# Output of a DFT surrogate for materials that may not exist (not first-principles results)

Ba2GaO3 (barium gallium oxide) (space group P1, No. 1) / ML-r2SCAN / low-frequency dielectric constant 18.8
Ta2Ni3Ca intermetallic (space group P6_3/mmc, No. 194), (11-20) slab / ML-r2SCAN / E_vac − EF 3.51 eV